Surrogate-model predictions

Formula; Symmetry; Case; Functional; Migration barrier [eV]
3C-silicon carbide; F-43m, #216; vanadium diffusing interstitially, 4+ charge state; ML-predicted r2SCAN meta-GGA; 2.73